Crystal; Theory; Remark; n-type SBH [eV]
WS2 monolayer/Ni (100); ML-r²SCAN+rVV10 with HSE06 band edges; this method failed a lab check; 0.9
InSe monolayer/Ca2N; ML-r²SCAN+rVV10 with HSE06 band edges; this method failed a lab check; 0.4
HfS2 monolayer/ZrTe2; ML-r²SCAN+rVV10 with HSE06 band edges; this method failed a lab check; 0.3
GeSe monolayer/Ni (100); ML-r²SCAN+rVV10 with HSE06 band edges; this method failed a lab check; 0.8